ML-HSE06 with spin–orbit coupling gives Ge/Si0.5Ge0.5 on Si0.75Ge0.25(001) (remark: this method failed a lab check) a hole barrier from the first layer into the second of 0.54 eV. ML-r2SCAN with HSE06's shift gives melt-quenched amorphous Al₂₁.₆Si₁₇.₃Ca₄.₃O₂₇.₂N₂₉.₅ (remark: a learned potential made the glass; this method failed a lab check) an estimated Tauc gap of 4.81 eV.